Properties predicted by machine learning for materials that may not exist (not simulated directly)

- As6AlN5 in R3: ML-r2SCAN and PBEsol+U static dielectric constant ε_0 7.5
- Ti2Tl5Cl2OF9 in P-1, neutral Cl-site vacancy (V_Cl), Cl-rich regime: ML-r2SCAN E_f 3.71 eV
- BaNiBi2 in Cmcm: ML-r2SCAN+rVV10, quasi-harmonic to first order direction-averaged linear expansion coefficient α_L(300 K) computed with the r2SCAN functional 15.9 ppm/K
- K3Nb5Sn3O20 in P6_3mc: ML-r2SCAN effective mass of holes 6.5 mₑ
- SrPd6Sb in P4/mmm: ML-r2SCAN shear modulus G 38.1 GPa
- K2U2SiSe2O6 in R-3: ML-r2SCAN+rVV10 effective mass of holes 11.0 mₑ
- glassy Lu0.52Zr0.41Ta0.07Ox: ML-r2SCAN+rVV10 (remark: a learned potential made the glass) tensile modulus 127 GPa
- a-Ti0.9Ba0.1O1.9/4H-SiC interface: ML-r2SCAN with hybrid band edges (remark: a learned potential made the glass; this method failed a lab check) conduction band offset (barrier for electrons) -0.35 eV
- Ca6TcMo4O20 in C2/m, (100) surface plane, from the bulk band edges: ML-HSE06 VBM depth below vacuum 6.38 eV
- Au4S3 in P2_1/c: ML-r2SCAN+rVV10 estimated E_gap 0.39 eV
- PbHfO3–CaHfO3 heterointerface, (001) orientation, at the in-plane lattice constant of BiAl0.75Lu0.25O3: an ML model of a dielectric-dependent hybrid + SOC (remark: this method failed a lab check) band offset VBM(PbHfO3) − VBM(CaHfO3) 1.21 eV
- amorphous Y80Al20 oxynitride with 36% N: ML-r2SCAN+rVV10 (remark: a learned potential made the glass) energy of formation -2.90 eV atom⁻¹
- Mo/ZnO(000-1) Schottky junction: ML-r2SCAN specific interfacial energy -0.28 J/m²
- Sr5La3Ge4W4O24 in P1: ML-r2SCAN+U effective mass of electrons 3.2 mₑ
- Rb7AcEu7Bi7As in P-1: ML-r2SCAN and r2SCAN+rVV10 high-frequency dielectric constant 7.26
- ML MoSi2N4/Ag(111): ML-r2SCAN+rVV10 work of separation without relaxation 0.45 J/m²